Surrogate-model predictions

[ML-r2SCAN+rVV10] P63/mmc Ru(10-11) on F-43m ScPtSb(110) (remark: this method failed a lab check: work of separation): W_sep = 3.46 J/m2
[ML-r2SCAN+rVV10] fcc Au(111) on top of cubic TmAu(110): W_sep = 2.79 J/m2
[ML-r2SCAN+rVV10] Si-terminated La2SiO5(010) covered by CuPd(110) (remark: this method failed a lab check: a work of adhesion's change between two substrates): W_sep = 0.97 J/m2
[ML-r2SCAN+rVV10] cubic Ir(111) on top of rock-salt InTe(100): W_sep = 2.01 J/m2